Neural-network predictions for known or invented materials (not calculations):

Pd₂Pt₃ [#139]
functional: ML-r²SCAN
free-carrier plasma frequency: 6.96 eV

La₃PdSi₃ [#63]
functional: ML-r²SCAN
free-carrier plasma frequency: 1.97 eV

MgScSiSn [#139]
functional: ML-r²SCAN
free-carrier plasma frequency: 5.40 eV

TaNb₁₂As₃ [#47]
functional: ML-r²SCAN
free-carrier plasma frequency: 2.24 eV

Ta₄AlTcSn₂Ir₂ [#123]
functional: ML-r²SCAN
free-carrier plasma frequency: 3.06 eV

Ir₄Zn [#87]
functional: ML-r²SCAN
free-carrier plasma frequency: 3.58 eV

Te2V3S4 [P-3m1]
functional: ML-r²SCAN
free-carrier plasma frequency: 1.69 eV

Sr₃Ni₄Pt₄ [#71]
functional: ML-r²SCAN
free-carrier plasma frequency: 2.78 eV

FeRuGe [Pnma]
functional: ML-r²SCAN
unscreened plasma frequency ω_p from the r²SCAN functional: 3.17 eV

UIn₃Sn₉SbAs₃ [#47]
functional: ML-r2SCAN+rVV10
free-carrier plasma frequency: 4.56 eV

YV [#167]
functional: ML-r²SCAN
free-carrier plasma frequency: 1.94 eV

SnAgZn₆ [#187]
functional: ML-r²SCAN
free-carrier plasma frequency: 7.26 eV

Pd₅AgBi [#123]
functional: ML-r²SCAN
free-carrier plasma frequency: 5.17 eV

La₂NiIr₃Zn₄ [#115]
functional: ML-r²SCAN
free-carrier plasma frequency: 3.37 eV

ordered LaMg₀.₈Zn₀.₂ [#123]
functional: ML-r²SCAN
free-carrier plasma frequency: 2.86 eV

TiGaAl₂ [#123]
functional: ML-r²SCAN
free-carrier plasma frequency: 6.17 eV